ML-r2SCAN gives La₅Hf₂V₆Rh [R3m, No. 160] (remark: probably metallic, and in good metals electrons carry most of the heat) a κL,min of 0.478 W m⁻¹ K⁻¹.
ML-r2SCAN gives La₂AuSb₃ [Imm2, No. 44] (remark: probably metallic, and in good metals electrons carry most of the heat) a κL,min of 0.440 W m⁻¹ K⁻¹.
ML-r2SCAN predicts that Sr₄Hf₃Ga₃Pd₈Rh₂ [I4̄2m, No. 121] (remark: probably metallic, and in good metals electrons carry most of the heat) has a κL,min of 0.569 W m⁻¹ K⁻¹.
ML-r2SCAN predicts that TiMn₃ [P3m1, No. 156] (remark: probably metallic, and in good metals electrons carry most of the heat) has a κL,min of 1.16 W m⁻¹ K⁻¹.
ML-r2SCAN gives Al3Cr3C2SeS3 [C2/m] (remark: probably metallic, and in good metals electrons carry most of the heat) a κL,min of 1.23 W m⁻¹ K⁻¹.
ML-r2SCAN predicts that Th₅Ti₂GaS₁₁ [R3, No. 146] has a κL,min of 0.548 W m⁻¹ K⁻¹.
ML-r2SCAN+rVV10 predicts that Ca₃NiP₂ [Pnma, No. 62] has a κL,min of 0.94 W m⁻¹ K⁻¹.
ML-r2SCAN predicts that LaAg₄Zn [F4̄3m, No. 216] (remark: probably metallic, and in good metals electrons carry most of the heat) has a κL,min of 0.519 W m⁻¹ K⁻¹.
ML-r2SCAN gives PtPO₄ [Cm, No. 8] a κL,min of 0.99 W m⁻¹ K⁻¹.
ML-r2SCAN predicts that Ba2AlSi [P21/m] (remark: probably metallic, and in good metals electrons carry most of the heat) has a κL,min of 0.410 W m⁻¹ K⁻¹.
ML-r2SCAN predicts that Y₄Al₄₂CuRh₁₂ [C2/m, No. 12] (remark: probably metallic, and in good metals electrons carry most of the heat) has a κL,min of 1.25 W m⁻¹ K⁻¹.
ML-r2SCAN+U gives Pr₃YMnV₃O₁₂ [Cmmm, No. 65] a κL,min of 1.56 W m⁻¹ K⁻¹.
ML-r2SCAN gives Y₂SRh [Imm2, No. 44] (remark: probably metallic, and in good metals electrons carry most of the heat) a κL,min of 0.731 W m⁻¹ K⁻¹.
ML-r2SCAN predicts that Y₁₄Sc₉Zn₇TeRh₅ [R3m, No. 160] (remark: probably metallic, and in good metals electrons carry most of the heat) has a κL,min of 0.619 W m⁻¹ K⁻¹.
ML-r2SCAN gives Y₄Rh₃As [Pmm2, No. 25] (remark: probably metallic, and in good metals electrons carry most of the heat) a κL,min of 0.616 W m⁻¹ K⁻¹.
ML-r2SCAN+rVV10 predicts that Y₃Tm₆Co₂Sb₁₀ [R3̄, No. 148] (remark: probably metallic, and in good metals electrons carry most of the heat) has a κL,min of 0.535 W m⁻¹ K⁻¹.
ML-r2SCAN predicts that VTa2CoP4 [P-3m1] (remark: probably metallic, and in good metals electrons carry most of the heat) has a κL,min of 1.28 W m⁻¹ K⁻¹.
ML-r2SCAN gives Ca₂PtAuAl₄ [Amm2, No. 38] (remark: probably metallic, and in good metals electrons carry most of the heat) a κL,min of 0.768 W m⁻¹ K⁻¹.
ML-r2SCAN gives tin(IV) selenate [P3̄, No. 147] a κL,min of 0.791 W m⁻¹ K⁻¹.
ML-r2SCAN gives BeSiAsP [I212121] a κL,min of 1.37 W m⁻¹ K⁻¹.
ML-r2SCAN gives Nb₃As₂Te [P6̄m2, No. 187] (remark: probably metallic, and in good metals electrons carry most of the heat) a κL,min of 0.92 W m⁻¹ K⁻¹.
ML-r2SCAN+rVV10 gives NiVTe₄ [Cm, No. 8] (remark: probably metallic, and in good metals electrons carry most of the heat) a κL,min of 0.384 W m⁻¹ K⁻¹.
ML-r2SCAN gives SrRh₂GeAs [I4mm, No. 107] (remark: probably metallic, and in good metals electrons carry most of the heat) a κL,min of 0.696 W m⁻¹ K⁻¹.
ML-r2SCAN gives YVGeC [P-6m2] (remark: probably metallic, and in good metals electrons carry most of the heat) a κL,min of 1.19 W m⁻¹ K⁻¹.
ML-r2SCAN gives Hf₁₅Mg₁₈Ga₁₄Sn₃Pd₆ [Cmme, No. 67] (remark: probably metallic, and in good metals electrons carry most of the heat) a κL,min of 0.765 W m⁻¹ K⁻¹.
ML-r2SCAN predicts that Pd₅ZnSb [P4/mmm, No. 123] (remark: probably metallic, and in good metals electrons carry most of the heat) has a κL,min of 0.770 W m⁻¹ K⁻¹.
ML-r2SCAN+rVV10 predicts that tellurium monoxide [P1, No. 1] has a κL,min of 0.438 W m⁻¹ K⁻¹.
ML-r2SCAN gives ordered Sr₅In₀.₅Ga₀.₅Au₂ [I4/mcm, No. 140] (remark: probably metallic, and in good metals electrons carry most of the heat) a κL,min of 0.305 W m⁻¹ K⁻¹.
ML-r2SCAN predicts that SrCu3P3 [Pm-3n] (remark: probably metallic, and in good metals electrons carry most of the heat) has a κL,min of 0.748 W m⁻¹ K⁻¹.
ML-r2SCAN+U predicts that YGeW2O8 [P1] has a κL,min of 1.02 W m⁻¹ K⁻¹.
ML-r2SCAN predicts that Sr₅Ge₂Sb [I4/mcm, No. 140] (remark: probably metallic, and in good metals electrons carry most of the heat) has a κL,min of 0.473 W m⁻¹ K⁻¹.
ML-r2SCAN gives La4Zr6TeN5 [Cmcm] (remark: probably metallic, and in good metals electrons carry most of the heat) a κL,min of 0.86 W m⁻¹ K⁻¹.